These notes report only estimates from a machine-learned model of what the named methods would give, not calculations or measurements. Some random noise has been added.

[ML-estimated r2SCAN+rVV10] The relaxed work of adhesion for Ti(0001) bonded to SnO2(110) (rutile structure) with O impurities at 2.3e14 cm⁻² in between (remark: this method failed a lab check: a work of adhesion's change between two substrates) is 6.0 J/m².
If ML-estimated r2SCAN+rVV10 is used for the Ni(111)/matlockite-type LaOBr(001) interface after the addition of 7.0 atoms of S per square nanometre (remark: this method failed a lab check: a work of adhesion's change between two substrates), the resulting interfacial work of separation is about 0.5 J/m².
Method: ML-estimated r2SCAN+rVV10; property: work of separation; structure: a film of Ta(110) on N-ended Ta2N(11-21) (ε-Fe2N structure) with 7.8 atoms of N per square nanometre at the interface (remark: this method has passed no lab check, and failed one on pairs that react); value: 3.14 J/m2.
The short answer is that the ML-estimated r2SCAN relaxed adhesion energy (work per area to split the interface, minimized over which surface keeps the impurity) for the Cd(0001)/HfO2(110) (polar orthorhombic hafnia structure) junction incorporating 1.3e15 H atoms per square centimetre (remark: not checked against measurements) is about 0.03 J/m².
With the ML-estimated r2SCAN+rVV10 functional, the relaxed interfacial work of separation for a film of Rh(111) on Ta-ended tungsten carbide-type TaN(0001) with an amount of B equivalent to 2/3 ML at the interface (remark: this method has passed no lab check, and failed one on pairs that react) works out to about 6.1 J/m².
With the ML-estimated r2SCAN functional, the relaxed work of separation (impurity left on the energetically preferred surface) for RuAl(110) on ruthenium diboride-type RuB2(210) with N at an areal density of 12.8 nm^-2 trapped beneath the film (remark: not checked against measurements) works out to about 2.1 J/m².
The ML-estimated r2SCAN value of the relaxed separation work (lower of the values for leaving the impurity on the film or on the substrate) for a film of Au(111) on BaO-ended BaZrO3(001) (cubic perovskite structure) with 5.1e14 atoms/cm² of Al at the interface (remark: not checked against measurements) is 1.7 J/m².
The relaxed separation energy per unit area for Au(111) bonded to A-type sesquioxide-type La2O3(0001) with Cl at a coverage of 0.92 ML in between (remark: this method failed a lab check: a work of adhesion's change between two substrates), according to ML-estimated r2SCAN+rVV10, is about 1.4 J/m².
The ML-estimated r2SCAN value of the work of separation after relaxation for an overlayer of Sb(0001) on CoSi2(110) (fluorite structure) with a sheet density of 4.2e14 C atoms per cm² at the buried interface (remark: not checked against measurements) is 0.7 J/m².
Going by ML-estimated r2SCAN, the relaxed film-substrate work of separation for the Pt(111)/rutile-type TiO2(110) interface after the addition of 7.8 atoms of Mg per square nanometre (remark: not checked against measurements) should be about 2.4 J/m².
The relaxed interfacial work of separation that ML-estimated r2SCAN+rVV10 assigns to an overlayer of NiAl(110) on tungsten carbide-type MoC(10-10) with a sheet density of 8.2e14 H atoms per cm² at the buried interface (remark: this method has passed no lab check, and failed one on pairs that react) is 1.2 J/m2.
Checked the ML-estimated r2SCAN work of separation (relaxed, with the impurity staying on whichever surface gives the lower energy) for RuAl(110) in contact with YB2(10-11) (aluminium diboride structure) across an interface containing Cl at a coverage of 2/3 ML (remark: not checked against measurements) and got 0.4 J/m2.
ML-estimated r2SCAN predicts the work of separation (relaxed separated slabs minus the joined interface, per unit area, with the impurity on its preferred side) for the Pt(111)-on-Li2O(111) (antifluorite structure) interface carrying a sheet density of 7.9e14 Al atoms per cm² (remark: not checked against measurements) to be 1.4 J/m2.
When ZrO2(001) (tetragonal zirconia structure) covered first with a sheet density of 1.3e15 Ti atoms per cm² and then with Ni(111) (remark: not checked against measurements) is treated with ML-estimated r2SCAN, the interfacial work of separation (both surfaces relaxed, impurity retained by the one that binds it more strongly) is 2.6 J/m².
Density functional theory with ML-estimated r2SCAN puts the relaxed film-substrate work of separation for TiN(001) on HfC(001) (rock salt structure) with O at an areal density of 7.0 nm^-2 where the two meet (remark: not checked against measurements) at 0.7 J/m².
Q: What is the ML-estimated r2SCAN+rVV10 relaxed work of adhesion for the Cu(001)/pseudobrookite-type Ta3N5(110) junction incorporating B at 8.9 atoms per nm² (remark: this method failed its lab check)? A: 1.68 J/m².
Turning to Co(0001) deposited over Cl at a coverage of 0.56 ML on X2 oxyorthosilicate-type Y2SiO5(-111) (remark: not checked against measurements), the ML-estimated r2SCAN relaxed separation energy per unit area amounts to 0.4 J/m².
